Estimates, from a fitted model

Table. ML-estimated elastic constant C11 [GPa].
BaBr0.98I0.02F 70
Y0.8W0.2 89
Ti0.4F0.6 141
Ca4OGa6Ge6 113
Hf6Cu7Ga16 (Fm-3m) 191
Hf0.1Nb0.9B1.99 (P6/mmm) 605
Mo0.49Ni0.51 383
Ca5I3O12F 91
Rb3NaCr2O8 (P-3m1) 57
Rb7Ag3I10 23.3
Al0.7Pt3.3 329
Y0.6Sc0.4N0.94 356
Ag0.9Na0.1Br 44.9
CeSb12O4 96
CaIF 66
Ta0.06W0.94 510